Output of a DFT surrogate for known or invented materials (not calculations):

We ran ML-r2SCAN on Pr12GeSb10Se4 (space group P21/c) and found that its fraction of daylight transmitted by a 10-nm-thick film is 39.8 %.
When Ba8ZnAl2 (space group Immm) is calculated with ML-r2SCAN, the fraction of daylight transmitted by a 10-nm-thick film is 33.9 %.
We ran ML-r2SCAN on NbIrP (space group Pnma) and found that its fraction of daylight transmitted by a 10-nm-thick film is 18.2 %.
We ran ML-r2SCAN on Zr5Au2 (space group C2/m) and found that its fraction of daylight transmitted by a 10-nm-thick film is 20.2 %.
We ran ML-r2SCAN on Y2PtBa7 (space group P-4m2) and found that its fraction of daylight transmitted by a 10-nm-thick film is 47.4 %.
We ran ML-r²SCAN+rVV10 on Y3TiBi5 (space group P63/mcm) and found that its fraction of daylight transmitted by a 10-nm-thick film is 19.6 %.
We ran ML-r2SCAN on CaYSi3 (space group Cmcm) and found that its fraction of daylight transmitted by a 10-nm-thick film is 37.9 %.
We ran ML-r2SCAN on BiTi4N2S (space group P-6m2) and found that its fraction of daylight transmitted by a 10-nm-thick film is 26.3 %.